Task: estimate the ML-r2SCAN+rVV10 result for non-crystalline As7S9Se80Ta4 (remark: a learned potential made the glass).
Answer: ρ 4.18 g/cc

Task: estimate the ML-DD-RSH-CAM result for Gd on Ag's site in AgGdO2 [R-3m] (remark: further charges may be stable).
Answer: (0/+1) donor level above the valence band 3.48 eV

Task: estimate the ML-r2SCAN result for Mg7Sc4In4Cu [Cmcm].
Answer: plasma frequency 2.99 eV

Task: estimate the ML-r2SCAN+U result for CaMg30CrO32 [P4/mmm].
Answer: shear modulus G 122 GPa

Task: estimate the ML-r2SCAN result for a-SiO2/(B,Lu)Ox/a-HfO2 (B:Lu = 50:50 in the interlayer) (remark: a learned potential made the glass; this method failed a lab check; the HfO2 is largely crystalline).
Answer: threshold voltage shift -0.186 V

Task: estimate the ML-r2SCAN result for Al2O3 with a crystalline Ti3Ta overlayer (remark: a learned potential made the glass; this method failed a lab check).
Answer: effective work function of the metal on the dielectric 3.75 eV

Task: estimate the ML-r2SCAN result for non-crystalline Ge21Sb52Se27 (remark: a learned potential made the glass).
Answer: static dielectric constant 34.0

Task: estimate the ML-r2SCAN result for non-crystalline HfAlOxNy (Hf:Al = 70:30, O:N = 70:30) (remark: a learned potential made the glass).
Answer: static dielectric constant 18.9

Task: estimate the ML-r2SCAN+U result for the NaNiF5(100) surface [C2/c] (from the bulk band edges).
Answer: ionization potential 9.35 eV

Task: estimate the ML-r2SCAN with HSE06 band edges result for Zr6FeAl2/ZnO (000-1) (remark: this method failed a lab check).
Answer: electron barrier height -0.12 eV

Q: What does ML-r2SCAN+rVV10 give for the Hf3AlN (001) (Cmcm)/Ta5B6 (111) (Cmmm) interface (remark: this method failed a lab check)?
A: The ideal work of separation is 4.12 J/m².

Q: What does ML-r2SCAN+rVV10 give for KRbIr4Mn2Ge4 [P4mm]?
A: The bulk modulus K is 45.4 GPa.

Task: estimate the ML-r2SCAN result for Y2NiRh3Ge4 [P-4m2].
Answer: bulk resistivity at room temperature 38.7 μΩ·cm

Task: estimate the ML-r2SCAN result for PdGa24B7N32 [P1].
Answer: formation energy -0.56 eV per atom

Q: What does ML-HSE06 give for the (11-20) surface of Gd3ScO6 [R-3] (from the bulk band edges)?
A: The ionization potential is 5.21 eV.

Q: What does ML-r2SCAN, quasi-harmonic to first order give for Lu6MoO12 [R-3]?
A: The average linear CTE at room temperature (r2SCAN) is 8.6 ×10⁻⁶ K⁻¹.